trigonal BaCa$_2$P$_2$ (space group P$\bar{3}$m1), temperature: 300 K; ML-r2SCAN+rVV10; isotopically pure lattice thermal conductivity: 4.3 W/(m K)
monoclinic Ag$_2$CdGeS$_4$ (space group Pc), temperature: 300; ML-r2SCAN meta-GGA; mean lattice thermal conductivity with one isotope of each element at 300 K by the Boltzmann equation in r2SCAN: 0.47 W/(m K)
orthorhombic Sc(IO$_3$)$_3$ (space group Pnnm), temperature: 300 K; ML-r2SCAN meta-GGA; isotopically pure lattice thermal conductivity: 1.45 W/(m K)
tetragonal V$_2$P$_4$O$_{15}$ (space group P4/m), temperature: 300 K; ML-r2SCAN meta-GGA; isotopically pure lattice thermal conductivity: 3.9 W/(m K)